Surrogate-model predictions for known or invented materials

Calculations on KTa3O6(SeO3)2 (R32) with ML-r2SCANh yield an optical permittivity ε_opt of 3.73.
Calculations on TiO2(112) (I4_1/amd) with a Ba3As2O8(0001) (R-3m) overlayer with ML-r2SCAN+rVV10 (remark: this method failed a lab check) yield an ideal work of separation of 0.30 J m⁻².
Calculations on ZnNi2Si3 (R3m) with ML-DFT (r2SCAN) yield an ωp of 6.54 eV.
With ML-r2SCAN+rVV10 with HSE06 band edges, we obtain for YNiBi(110) (F-43m) on CsO(010) (Immm) a VBO (YNiBi relative to CsO) of 2.12 eV.
Calculations on the CaCO3(10−14)/Ca(111) interface with ML-r2SCAN+rVV10 with HSE06 band edges yield a φBn of 1.72 eV.
Calculations on glassy gallium-tellurium-selenium (8 at.% Ga, 18 at.% Te and 74 at.% Se) with ML-r2SCAN+rVV10 (remark: a learned potential made the glass) yield a per-atom formation energy of -0.02 eV per atom.
Calculations on a carbon-on-hydrogen antisite (C_{H}) in Al3H10C9O5 (Pnma) with ML-hybrid DFT (HSE06) (remark: further charges may be stable) yield an acceptor ionization energy (-/0) of 3.13 eV.
Calculations on PbInHfAc3S9 (P-1) with ML-rev-vdW-DF2 yield an enthalpy of formation of -1.65 eV per atom.
With ML-r2SCAN+rVV10, we obtain for glassy La-Ti-Ge-O (cation ratio La:Ti:Ge = 47:41:12) (remark: a learned potential made the glass) a per-atom formation energy of -3.39 eV per atom.
With ML-r2SCAN+rVV10 with HSE06 band edges, we obtain for monolayer GaS on Zr(10-10) (remark: this method failed a lab check) a φBn of 1.74 eV.
Calculations on the Ge0.40625Si0.59375/ZnS0.6875Se0.0625Te0.25 heterojunction (substrate: GaAs(001)) with ML-HSE06 + SOC (remark: this method failed a lab check) yield a VBO (Si0.59375Ge0.40625 relative to ZnS0.6875Se0.0625Te0.25) of 0.84 eV.
With ML-DFT (r2SCAN), we obtain for Na3AlF6 (sodium aluminum fluoride) (C2/c) an electron effective mass m* of 0.58 m_0.